Crystal  Space group  System  Functional  Remark  Result
Y7As3Se6  R-3  Se vacancy migration, ion charge: -2, path: the easiest  ML-HSE06 on a learned potential's paths  -  diffusion barrier 1.90 eV
a-Co77Ta15Sc8 (at.%)  -  -  ML-DFT (r2SCAN)  a learned potential made the glass  energy of formation ΔEf 0.03 eV per atom
TiCaTeS6  C2/m  at T = 300 K  ML-DFT (r2SCAN)  -  κL (isotopically pure) 2.34 W/mK
VOs2Ge  Fm-3m  -  ML-DFT (r2SCAN)  -  electron-phonon resistivity at 300 K 48 μΩ·cm